Surrogate-model predictions

## zinc-blende GaP, F replacing a P atom next to Mg in place of one Ga atom
ML-HSE06 results
remark: shallow levels aren't counted
(0/-1) level measured from the valence band maximum: 1.47 eV

## cubic ZnS, vacancy on the S sublattice adjacent to an interstitial F atom
ML-estimated HSE06 results
remark: shallow levels aren't counted
+1/-1 level relative to the VBM: 2.06 eV

## hexagonal La2O3 (P-3m1), O on La's site next to Zn on La's site
ML-predicted HSE06 results
remark: shallow levels aren't counted
+3/+2 ionization level above the VBM: 0.51 eV

## bulk hexagonal BN, F occupying one N site next to C occupying one N site
ML-HSE06 results
remark: shallow levels aren't counted
energy of the +1/0 transition above the valence band top: 3.62 eV

## wurtzite AlN, Ba_Al-Ga_Al pair
surrogate HSE06 results
remark: shallow levels aren't counted
(+2/+1) level measured from the valence band maximum: 0.2 eV

## HfZrO4 (Pc), Fe_Hf substitutional defect and one Mg atom in place of a host Hf atom on neighbouring sites, an ordered alloy
ML-estimated HSE06 results
remark: shallow levels aren't counted
thermodynamic charge transition level (-3/-4) from the valence band: 3.65 eV

## HfSiO4 (I41/amd), one S atom in place of a host O atom paired with one Fe atom in place of a host Si atom at nearest-neighbour distance
ML-estimated HSE06 results
remark: shallow levels aren't counted
+3/+2 thermodynamic level (from VBM): 1.04 eV

## α-Al2O3, Si_Al substitution beside substitutional Si on the Al sublattice
ML-predicted HSE06 results
remark: shallow levels aren't counted
+2/0 level relative to the VBM: 6.29 eV

## α-quartz SiO2 (P3221), nearest-neighbor pair of a Li interstitial and a C atom occupying a Si site
ML-predicted HSE06 results
remark: shallow levels aren't counted
ε(+1/0) − E_V: 5.77 eV

## monoclinic HfO2, first-neighbour pair formed by the Fe-on-Hf substitution and H at an interstitial site
ML-predicted HSE06 results
remark: shallow levels aren't counted
0/-1 thermodynamic level (from VBM): 2.86 eV

## β-Ga2O3, Mg on Ga's site next to interstitial F
estimated HSE06 results
remark: shallow levels aren't counted
0/-1 charge-state transition energy above the VBM: 1.27 eV

## α-quartz GeO2 (P3121), Cl occupying one O site and Al on the Ge sublattice on neighbouring sites
ML-predicted HSE06 results
remark: shallow levels aren't counted
transition level above valence band (+1/0): 0.64 eV

## cubic Y2O3 (Ia-3), Ge_Y substitution beside gallium in place of one yttrium atom
surrogate HSE06 results
remark: shallow levels aren't counted
transition level above valence band (-1/-2): 5.06 eV

## rhombohedral LaAlO3, K_Al-Nb_Al pair
ML-estimated HSE06 results
remark: shallow levels aren't counted
ε(+4/+3) − E_V: 0.17 eV

## wurtzite BeO (P63mc), vacancy of Be next to interstitial Cl
surrogate HSE06 results
remark: shallow levels aren't counted
transition level for 0/-1 relative to the VBM: 2.34 eV

## bixbyite In2O3, N on O's site next to S on O's site
ML-predicted HSE06 results
remark: shallow levels aren't counted
+5/+3 thermodynamic level (from VBM): 0.46 eV